Output of a DFT surrogate for materials that may not exist

We ran ML-DFT (r2SCAN) on Ba2Au2In [Cmmm] and found that its R(450 nm) is 42.9 %.